Machine-learning estimates, not calculations

estimated r2SCAN run on rutile GeO2, interstitial S atom [0] finished: migration barrier = 0.88 eV
ML-HSE06 run on m-HfO2, interstitial Cr atom as a nearest neighbour of interstitial Cu finished: binding energy for E_F pinned at mid-gap = 0.16 eV
surrogate HSE06 run on 4H-SiC (space group P63mc), Be on Si's site next to Zn on Si's site (remark: shallow levels aren't counted) finished: -3/-4 ionization level above the VBM = 2.44 eV
ML-estimated r2SCAN run on Ga2O3 (space group C2/m), N_O with a neighbouring V_O in the +3 charge state, β-phase finished: long-range migration barrier = 1.88 eV